At the ML-DD-RSH-CAM with spin-orbit coupling level, Na₈Sb₂Se [No. 71] shows an estimated E_g of 1.3 eV.

According to ML-DFT (r2SCAN), TiIr2In [Ama2] has an E_form of -0.6 eV/atom.

At the ML-DFT (r2SCAN) level, the Ge (111)–Y₅Sn₃ interface shows an interfacial energy σ of -0.3 J m⁻².

At the ML-r2SCAN+U level, CuNiF2 [R-3m] (remark: without LO-TO splitting) shows a highest Γ-point phonon frequency of 485 cm^-1.

At the ML-r2SCAN+rVV10 level, bilayer TiVS4 (remark: this method failed a lab check) shows a work of separation of 0.34 J m⁻².

At the ML-r2SCAN+rVV10 level, potassium tantalum iodide (K₂TaI₆) [No. 225] shows an effective hole mass of 2.6 m_e.

At the ML-hybrid DFT (HSE06) level, W₃MoO₂S₆ [No. 2] shows an optical dielectric constant of 10.

According to ML-r2SCAN+rVV10, the Ag₂MgSnSe₂S₂(010) surface [No. 24] has an ionization potential of 5.9 eV.

At the ML-DFT (r2SCAN) level, strontium copper gallium germanide (Sr₂Cu₄Ga₃Ge) [No. 115] shows an E_form of -0.3 eV/atom.

At the ML-r2SCAN, quasi-harmonic to first order level, SiSn [P-43m] shows a r²SCAN orientation-averaged coefficient of linear thermal expansion at 300 K of 5 ppm/°C.

At the ML-hybrid DFT (HSE06) level, non-crystalline SiO₂-Al₂O₃-Y₂O₃ (molar ratio 57.1:27.1:15.7) (remark: a learned potential made the glass) shows an estimated electronic gap counting tail states of 5.7 eV.

At the ML-r2SCAN+rVV10 level, non-crystalline Nb₂O₅-B₂O₃-SiO₂ (molar ratio 85.4:8.7:5.8) (remark: a learned potential made the glass) shows a gravimetric density of 3.9 g/cc.

At the ML-r2SCAN+rVV10 level, two-layer FeC₂N₂S₂ (remark: this method failed a lab check) shows a work of separation of 0.22 J m⁻².

At the ML model of a learned potential level, non-crystalline Se₅₇As₂₄Ge₁₉ shows a specific mass of 4.1 g/cc.

According to ML-DFT (r2SCAN), intermetallic CaAl₃Ga₂Ir₃ [No. 62] has an estimated E_g of 0.0 eV.

According to an ML model of a dielectric-dependent hybrid with spin–orbit coupling, β-Al0.5In0.25Ga1.25O3/β-Al1.25Ga0.75O3 on β-AlGaO3(010) (remark: this method failed a lab check) has a ΔE_v (β-Al₀.₅In₀.₂₅Ga₁.₂₅O₃ relative to β-Al₁.₂₅Ga₀.₇₅O₃) of 0.2 eV.